Surrogate-model predictions for materials that may not exist:

| formula | theory | remark | work of separation [J m⁻²] |
|---|---|---|---|
| Ta-terminated Ta₂B (001) with a Ru (0001) overlayer | ML-r2SCAN+rVV10 | this method failed a lab check | 5.88 |